Machine-learning estimates, not calculations

Q: What does ML-r2SCAN+rVV10 give for β-Mo2N(001) covered by B2 TiRe(110)?
A: The work of separation per unit area is 4.65 J/m2.

Q: What does ML-r2SCAN+rVV10 give for hexagonal MnTe(0001) covered by cubic Ir(111) (remark: this method failed a lab check: work of separation)?
A: The work of separation per unit area is 2.05 J/m2.